ML-r2SCAN+rVV10 gives SrTl(110) on an Ir<sub>2</sub>Si(001) substrate (remark: this method failed a lab check) a W<sub>sep</sub> of 2.59 J m⁻².

ML-r2SCAN predicts that BaMgBi<sub>9</sub>O<sub>5</sub> (P-6m2, No. 187) has a modulus of rigidity of 11.0 GPa.

ML-r2SCAN gives amorphous magnesium tellurium yttrium scandium oxynitride (Mg<sub>0.55</sub>Te<sub>0.25</sub>Y<sub>0.17</sub>Sc<sub>0.03</sub>O<sub>0.675</sub>N<sub>0.45</sub>) (remark: a learned potential made the glass) a formation energy per atom of -1.92 eV atom⁻¹.

ML-r2SCAN gives Mg4B6O13 (I-43m) a modulus of rigidity of 93 GPa.

ML-r2SCAN predicts that NbCr5Mo4 (P4/mmm) has a modulus of rigidity of 105 GPa.

ML-HSE06 on a learned potential's paths gives Ti hopping between interstitial positions in TiAsPSe<sub>6</sub> (R3, No. 146) (ion charge: 1, path: the easiest) an activation barrier for hopping of 1.10 eV.

ML-r2SCAN+rVV10 predicts that the (10-11) surface of Ti2GeO6 (P-31m) has a VBM depth below vacuum of 7.73 eV.

ML-r2SCAN+rVV10 with HSE06 band edges predicts that AuI(001) covered by KNdS<sub>2</sub>(10-14) (remark: 4f levels left out) has a valence band lineup (KNdS<sub>2</sub> measured from AuI) of -0.29 eV.

ML-r2SCAN with HSE06's shift gives amorphous Si72B21Al7 oxynitride with 43% N (remark: a learned potential made the glass; this method failed a lab check) a predicted optical gap E<sub>opt</sub> from Tauc extrapolation of 5.25 eV.

ML-r2SCAN predicts that amorphous aluminum lanthanum oxynitride (Al<sub>0.84</sub>La<sub>0.16</sub>O<sub>0.797</sub>N<sub>0.468</sub>) (remark: a learned potential made the glass) has a predicted band gap including tail states of 2.87 eV.

ML-r2SCAN+U predicts that Zn2Mn9O13 (P-1) has a modulus of rigidity of 51 GPa.

ML-r2SCAN+rVV10 gives monoclinic C₅H₃AgN₆ (P2₁/c) a modulus of rigidity of 8.5 GPa.

ML-HSE06 + spin-orbit coupling predicts that the junction between InAs<sub>1−x</sub>Sb<sub>x</sub> (x = 0.0625) and AlAs<sub>1−x</sub>Sb<sub>x</sub> (x = 0.5625), (001) orientation, at the in-plane lattice constant of In<sub>0.0625</sub>Ga<sub>0.9375</sub>As (remark: this method failed a lab check) has a conduction band lineup (AlAs<sub>0.4375</sub>Sb<sub>0.5625</sub> measured from InAs<sub>0.9375</sub>Sb<sub>0.0625</sub>) of 0.72 eV.

ML-r2SCAN+rVV10 gives TiN(001) on CaMoO4(112) (scheelite structure) (remark: this method failed a lab check) a W<sub>sep</sub> of 0.98 J m⁻².

ML-r2SCAN+rVV10 predicts that Li2Nb3Te10 (C2/m) has a bulk modulus K of 32.0 GPa.

ML-r2SCAN with HSE06's shift predicts that a-Ti<sub>0.54</sub>Ge<sub>0.26</sub>Nb<sub>0.2</sub>O<sub>x</sub> (remark: a learned potential made the glass; this method failed a lab check) has a predicted optical gap E<sub>opt</sub> from Tauc extrapolation of 4.21 eV.

ML-r2SCAN+U gives BaNiMnO(PO<sub>4</sub>)<sub>2</sub> (P-1, No. 2) a hole effective mass m<sub>h</sub>* of 6.0 m_e.

ML-r2SCAN gives Ba<sub>4</sub>ZnF<sub>10</sub> (R-3m, No. 166) a hole effective mass m<sub>h</sub>* of 10.4 m_e.

ML-r2SCAN+U gives HfMnCrMoO6 (R3) a hole effective mass m<sub>h</sub>* of 6.8 m_e.

ML-r2SCAN with HSE06 band edges predicts that a Nb substitutional on Hf in hafnium oxide (Pbca, No. 61) (in the growth that favours it most) (remark: further charges may be stable) has a midgap formation energy of 0.36 eV.

ML-PBEsol + spin-orbit coupling predicts that Co7Ga3 (P4/mmm) has a bulk resistivity at room temperature of 15.1 micro-ohm cm.

ML-r2SCAN gives Sr<sub>2</sub>Pd<sub>4</sub>SiAs<sub>3</sub> (P-4m2, No. 115) a free-carrier plasma frequency of 4.30 eV.

ML-r2SCAN predicts that V<sub>2</sub>Ni<sub>9</sub>Sb (I4, No. 79) has a bulk modulus K of 212 GPa.

ML-r2SCAN predicts that Ca4AsBr5 (C2/m) has a hole effective mass m<sub>h</sub>* of 0.92 m_e.